Q: What does ML-r2SCAN+rVV10 with HSE06 band edges give for P63/mmc Re(0001) on R-3m YOF(0001) (remark: this method failed a lab check)?
A: The n-type Schottky barrier is 2.85 eV.

Task: estimate the ML-r2SCAN+rVV10 with HSE06 band edges result for a cubic HfRu(110) contact to rhombohedral RbSmSe₂(11-20) (remark: this method failed a lab check; 4f levels left out).
Answer: n-type Schottky barrier 0.35 eV

Task: estimate the ML-r2SCAN+rVV10 with HSE06 band edges result for a cubic hafnium nitride (100) contact to chalcopyrite silver aluminum telluride (110), fit 2 (remark: this method failed a lab check).
Answer: n-type Schottky barrier 1.04 eV

Task: estimate the ML-r2SCAN+rVV10 with HSE06 band edges result for a cubic TiW(100) [bcc (100)] contact to hexagonal aluminum nitride (11-20), fit 2 (remark: this method failed a lab check).
Answer: n-type Schottky barrier 2.45 eV

Task: estimate the ML-r2SCAN+rVV10 with HSE06 band edges result for a hexagonal ruthenium(10-10) contact to perovskite potassium tantalate (100) (remark: this method failed a lab check).
Answer: n-type Schottky barrier -0.01 eV

Task: estimate the ML-r2SCAN+rVV10 with HSE06 band edges result for P-3m1 Co2AlSi2(11-20) on Pbcn MgNb2O6(100) (remark: this method failed a lab check).
Answer: n-type Schottky barrier 2.00 eV

Task: estimate the ML-r2SCAN+rVV10 with HSE06 band edges result for a CsCl-type LiTl(100) contact to cubic zinc sulfide (100), fit 2 (remark: this method failed a lab check).
Answer: n-type Schottky barrier 1.13 eV

Q: What does ML-r2SCAN+rVV10 with HSE06 band edges give for a cubic LaNi₂(110) contact to tetragonal thallium indium ditelluride (100) (remark: this method failed a lab check)?
A: The n-type Schottky barrier is 0.08 eV.

Task: estimate the ML-r2SCAN+rVV10 with HSE06 band edges result for a cubic MgPd(110) contact to orthorhombic scandium(III) sulfide (001) (remark: this method failed a lab check).
Answer: n-type Schottky barrier 0.19 eV

Q: What does ML-r2SCAN+rVV10 with HSE06 band edges give for P6/mmm ThNi2(0001) on Pnma LaLuO3(100) (remark: this method failed a lab check)?
A: The n-type Schottky barrier is 2.97 eV.

Q: What does ML-r2SCAN+rVV10 with HSE06 band edges give for a cubic thorium mononitride (111) contact to orthorhombic aluminum tetraoxycarbide (010) (remark: this method failed a lab check)?
A: The n-type Schottky barrier is 1.47 eV.

Task: estimate the ML-r2SCAN+rVV10 with HSE06 band edges result for I41md NbP(103) on Pna21 BeSiN2(010) (remark: this method failed a lab check).
Answer: n-type Schottky barrier 3.51 eV